Predictions of a model fitted to DFT for possibly hypothetical materials.

1. PbNiMnUF₁₂ (space group P-31c): ML-r²SCAN+U m_h (∥ ab) 6.7 m₀
2. ordered Sr₀.₅Ca₀.₅Se (space group P4/mmm): ML-r²SCAN+rVV10 m_h (∥ ab) 0.71 m₀
3. KSr14SnAs7Br10 (space group R-3m): ML-r²SCAN+rVV10 m_h (∥ ab) 2.69 m₀
4. Cs2Li6Ge3Te14 (space group P-3m1): ML-r²SCAN+rVV10 m_h (∥ ab) 0.63 m₀